Compound; Method; Rigid work of separation [J m⁻²]
monolayer GeSe on Ir(110); ML-r2SCAN+rVV10; 4.31